Predictions of a model fitted to DFT for real and hypothetical materials (not calculations).

Calculations on Ca4Au3Ni (Im-3m, cubic) with ML-r2SCAN+rVV10 yield a ΔHf of -0.58 eV atom⁻¹.
Calculations on the In0.5625Ga0.4375As0.0625P0.9375–AlP0.0625As0.9375 heterointerface on a (001) GaAs substrate with ML-HSE06 with spin–orbit coupling (remark: this method failed a lab check) yield a valence band offset Ev(In0.5625Ga0.4375As0.0625P0.9375) − Ev(AlAs0.9375P0.0625) of 0.18 eV.
Calculations on the Nb2AlC/GaN(0001) metal-semiconductor junction with ML-r2SCAN with HSE06 band edges (remark: this method failed a lab check) yield an n-type Schottky barrier of 0.78 eV.
Calculations on MgAu3 (001) (I4/mmm, tetragonal) with ML-r²SCAN yield an electron work function of 4.64 eV.
Calculations on TlLaO3 (P-3c1, trigonal) with ML-r²SCAN (remark: without LO-TO splitting) yield a maximum zone-center phonon frequency (no LO-TO splitting) of 528 cm-1.
With ML-r²SCAN, we obtain for La2Rh3Sb2 (I2_13, cubic) a plasma frequency ωp of 1.67 eV.
With ML-r2SCAN with HSE06 band edges, we obtain for the Sc3FeC4/4H-SiC(000-1) metal-semiconductor junction (remark: this method failed a lab check) an n-type Schottky barrier of 1.28 eV.
Calculations on non-crystalline 89.5TiO2-5.3Nb2O5-5.3SiO2 (mol%) with ML-r2SCAN+rVV10 (remark: a learned potential made the glass) yield a density of 3.92 g cm⁻³.
Calculations on Be2SnGeP4 (I-4) with ML-r²SCAN (remark: without LO-TO splitting) yield a maximum zone-center phonon frequency (no LO-TO splitting) of 579 cm-1.
Calculations on P63/mcm Ti5Si3(0001) on Pna21 CdP2(100) with ML-r2SCAN+rVV10 with HSE06 band edges (remark: this method failed a lab check) yield an n-type Schottky barrier of 0.88 eV.
With ML-r2SCAN+rVV10, we obtain for Cs6O(AsO4)Br (F-43m, cubic) a hole effective mass of 11.5 m_e.
Calculations on 1L-WS2 supported on Ti2CCl2 with ML-r2SCAN+rVV10 yield an unrelaxed separation energy per unit area of 0.30 J/m2.